Mg3Te2 in P6/mmm, no. 191; ML-r2SCAN; unscreened plasma energy of free electrons 2.82 eV
YTaSn in P4/nmm, no. 129; ML-r2SCAN; unscreened plasma energy of free electrons 3.38 eV
Zr5Al5Co2Ni5Rh3 in P4/mmm, no. 123; ML-r2SCAN; unscreened plasma energy of free electrons 3.15 eV
Pd3Cu2Au4 in C2/m, no. 12; ML-r2SCAN; unscreened plasma energy of free electrons 6.08 eV
La3Mg9Rh2 in P6/mmm; ML-r2SCAN; unscreened plasma energy of free electrons 2.84 eV
ErGa2 in P2, no. 3; ML-r2SCAN; unscreened plasma energy of free electrons 3.79 eV
Sc4Ir7As6 in Im-3m; ML-r2SCAN; unscreened plasma energy of free electrons 2.54 eV
Lu2AuZn in Fm-3m; ML-r2SCAN; unscreened plasma energy of free electrons 5.20 eV